Values estimated by a neural network for known or invented materials.

When LaCuPd6 (space group P4/mmm) is calculated with ML-r²SCAN, the absorptive part of the interband relative permittivity at 2 eV is 17.0.

When the K (110)–B2O3 (01−11) interface is calculated with ML-r2SCAN+rVV10 (remark: this method failed a lab check), the equilibrium contact angle is 39 degrees.

When Ti2Rh5In (space group Pbam, no. 55) is calculated with ML-r²SCAN, the ħω_p (max) is 3.32 eV.

We ran ML-r²SCAN on Zr4Fe6CoNi (space group P2/m) and found that its absorptive part of the interband relative permittivity at 0.75 eV is 59.

When monoclinic SrCrO4 is calculated with ML-r2SCAN shifted to the HSE06 gap, the Abbe number (ν_d) is 20.3.

We ran ML-r²SCAN on Y5Zr5Ge4As4 (space group P4/mmm, no. 123) and found that its imaginary dielectric function ε_2(633 nm) is 14.4.

We ran ML-r²SCAN on Ag2BeSiO4 (space group Pc, no. 7) and found that its largest shear piezoelectric strain coefficient is 10.6 pC/N.

We ran ML-r²SCAN on TiNi6In (space group P4/mmm, no. 123) and found that its v_m is 3.47 km s⁻¹.

When Rb3Eu2I2Br5 (space group I4/mmm) is calculated with ML-r2SCAN+rVV10, the m_h* (ab plane) is 14.6 mₑ.

We ran ML-r²SCAN on NbAsO4F2 (space group F-43m, no. 216) and found that its F_vib(600 K) is -51 meV/atom.

We ran ML-r²SCAN on Rh3PdIr4 (space group P4/mmm) (remark: probably metallic, and in good metals electrons carry most of the heat) and found that its amorphous limit of the lattice thermal conductivity is 1.13 W m⁻¹ K⁻¹.

We ran ML-r2SCAN+U on Ba3SrNiO5 (space group Pmmn, no. 59) and found that its F_vib(298 K) is -6 meV/atom.

We ran ML-r2SCAN+rVV10 with HSE06 band edges on hexagonal VP (10-10) on a cubic CdTe (110) substrate (remark: this method failed a lab check) and found that its hole barrier height is 1.12 eV.

We ran ML-r²SCAN on La2Ir6Si (space group C2/m, no. 12) and found that its imaginary dielectric function ε_2(633 nm) is 26.2.

We ran ML-r2SCAN+rVV10 with HSE06 band edges on the cubic InP (110)/anti-Ruddlesden-Popper Ca4P2O (001) heterojunction and found that its conduction band lineup (film measured from the substrate) is -0.65 eV.

When Mg4B6O12S (space group P21) is calculated with ML-r²SCAN, the hole Fröhlich coupling constant is 7.5.